{"formula": "film of cubic K (100) on cubic ZnTe (110)", "xc": "ML-r2SCAN+rVV10", "remark": "this method failed a lab check", "work of separation per unit area [J/m²]": 0.63}
{"formula": "BaPbPu2S6", "sg": "Pmn2_1, No. 31", "xc": "ML-HSEsol", "remark": "without LO-TO splitting", "top zone-centre optical mode [cm^-1]": 326}
{"formula": "Bi-Nb-Ti-Al-O glass (cation ratio Bi:Nb:Ti:Al = 72:12:12:4)", "xc": "ML-r2SCAN+rVV10", "remark": "a learned potential made the glass", "formation energy per atom [eV per atom]": -1.89}
{"formula": "O-terminated diamond (110) covered by Ti2N", "xc": "ML-r2SCAN with HSE06 band edges", "remark": "this method failed a lab check", "φBn [eV]": 3.22}
{"formula": "CuPIn", "sg": "Pnma, No. 62", "xc": "ML-r2SCAN+rVV10", "enthalpy of formation [eV per atom]": -0.09}
{"formula": "Pt3Sn on Si(110)", "xc": "ML-r²SCAN", "energy per unit interface area [J/m²]": -1.28}
{"formula": "LuCo2Au2(103) slab", "sg": "I4/mmm, No. 139", "xc": "ML-r²SCAN", "WF [eV]": 4.21}
{"formula": "MgBe2SeS2", "sg": "Imm2, No. 44", "xc": "ML-HSE", "predicted energy gap [eV]": 3.80}
{"formula": "tetragonal Sn (110)/tetragonal BaTiO3 (100) contact", "xc": "ML-r2SCAN+rVV10 with HSE06 band edges", "remark": "this method failed a lab check", "φBn [eV]": 0.21}
{"formula": "film of trigonal ZrS2 (0001) on orthorhombic Ta3N5 (001)", "xc": "ML-r2SCAN+rVV10", "remark": "this method failed a lab check", "work of separation per unit area [J/m²]": 0.57}
{"formula": "AsSBr", "sg": "F-43m, No. 216", "xc": "ML-r2SCAN+rVV10", "enthalpy of formation [eV per atom]": -0.23}
{"formula": "ErSi on α-Ga2O3(0001)", "xc": "ML-r²SCAN", "energy per unit interface area [J/m²]": -5.20}
{"formula": "cubic MgPd (110)/orthorhombic InGaN2 (010) [wurtzite (10-10)] contact", "xc": "ML-r2SCAN+rVV10 with HSE06 band edges", "remark": "this method failed a lab check", "φBn [eV]": 0.22}
{"formula": "InAgTe2(100) slab", "sg": "P-42_1m, No. 113", "case": "from the bulk band edges", "xc": "ML-r2SCAN+rVV10", "VBM depth below vacuum [eV]": 5.36}
{"formula": "crystalline Ta3Ti on amorphous ZrO2", "xc": "ML-r²SCAN", "remark": "a learned potential made the glass", "unrelaxed W_sep [J/m²]": 3.95}
{"formula": "Si-Al-Ta-O glass (cation ratio Si:Al:Ta = 49:36:15)", "xc": "an ML model of a learned potential", "mass density [g/cc]": 3.17}
{"formula": "Be2MnGe2O7", "sg": "P-42_1m, No. 113", "case": "temperature: 300 K", "xc": "ML-r2SCAN+U", "phonon thermal conductivity of the isotopically pure crystal [W/mK]": 12.5}
{"formula": "BaAcSn2O6", "sg": "C2/m, No. 12", "xc": "ML-HSE", "predicted energy gap [eV]": 0.00}
{"formula": "Pb(111) on Mg2SiO4(100) (olivine structure)", "xc": "ML-r2SCAN+rVV10", "remark": "this method failed a lab check", "interface separation energy [J/m²]": 0.55}
{"formula": "interface of PbTiO3 with SrZrO3, strained to NaSbO3 (001)", "xc": "an ML model of a dielectric-dependent hybrid + spin-orbit coupling", "remark": "this method failed a lab check", "CBO (SrZrO3 − PbTiO3) [eV]": 1.91}
{"formula": "Ta2Fe3Rh", "sg": "P6_3/mmc, No. 194", "xc": "ML-r²SCAN", "unscreened plasma frequency [eV]": 2.21}
{"formula": "C6H13NO4", "sg": "P2/c, No. 13", "xc": "ML-r2SCAN+rVV10", "electron effective mass m* [m0]": 4.7}
{"formula": "Sr4CuO5", "sg": "R-3m, No. 166", "xc": "ML-r²SCAN", "predicted energy gap [eV]": 0.80}
{"formula": "quicklime (CaO)", "sg": "Fm-3m, No. 225", "case": "Cl_O, optimal growth conditions for forming the defect", "xc": "ML-r2SCAN with HSE06 band edges", "remark": "further charges may be stable", "formation energy with the Fermi level at midgap [eV]": 0.25}
{"formula": "HgAl3Sb2Te2", "sg": "P-4m2, No. 115", "case": "temperature: 300", "xc": "ML-r²SCAN", "isotopically pure average lattice thermal conductivity at 300 K (r2SCAN, BTE) [W/mK]": 2.48}
{"formula": "Pd7Au3(31-1) slab", "sg": "C2/m, No. 12", "xc": "an ML model of the study of adsorption in HSE06+D4 (starting from r2SCAN's structures)", "hydrogen adsorption energy E_ads at the HSE06-D4 level [eV]": -0.86}
{"formula": "TiNbVCo", "sg": "F-43m, No. 216", "xc": "ML-r²SCAN", "predicted energy gap [eV]": 0.00}
{"formula": "interface of GaAs1−xSbx (x = 0.4375) with AlxGa1−xAs (x = 0.625), strained to GaAs (001)", "xc": "ML-HSE06 + spin-orbit coupling", "remark": "this method failed a lab check", "VBO (GaAs0.5625Sb0.4375 − Al0.625Ga0.375As) [eV]": 0.98}
{"formula": "Cs2K9BiAu2Br12", "sg": "P2_1/c, No. 14", "xc": "ML-r2SCAN+rVV10", "enthalpy of formation [eV per atom]": -1.66}
{"formula": "ScRu6Ge5", "sg": "Immm", "xc": "ML-r²SCAN", "unscreened plasma frequency [eV]": 4.03}
{"formula": "Mg4Te3Se", "sg": "P-43m, No. 215", "xc": "ML-HSE", "electronic part of the relative permittivity (εel)": 4.83}
{"formula": "K2MnSe2", "sg": "Ibam", "xc": "ML-r2SCAN+rVV10 and HSE06", "electronic part of the relative permittivity (εel)": 3.81}